Learned estimates of DFT results for possibly hypothetical materials (not simulated directly).

Q: What does ML-r²SCAN+rVV10 give for monolayer Sb2Te3 on PdBi2?
A: The unrelaxed W_sep is 0.37 J/m².